Estimates, from a fitted model

# ML-estimated average volume per atom [Å³]; ML-estimated Debye temperature [K]; ML-estimated fusion temperature [K]
Sr5CrPt2O11 | 13.58, 377, 1892
Na2Sn2I3C3O6 | 22.6, 174, 679
RhTb3Zn7 | 18.74, 286, 1307
I2Ir4WO12 | 13.53, 289, 1365
AlSnAu | 21.0, 234, 957
Pr2B5Pd14 | 14.14, 273, 1531
BaCuPb2 | 29.5, 176, 999
LiF0.02H5.98C3BrN2 | 11.35, 288, 496
Ca2H5P3N4OCl4 | 15.66, 298, 670
Cu2N2O7 | 12.21, 285, 602
SnMnSeO6 | 12.36, 388, 1126
Ba13Si6Sn8P22 | 27.3, 264, 1456
C2ZnS4 | 20.3, 227, 592
CsK2Cd3As4ClO14 | 16.30, 299, 1249
P2H4VF16 (No. 2) | 12.24, 256, 390
LiErMo2O8 | 12.87, 353, 1386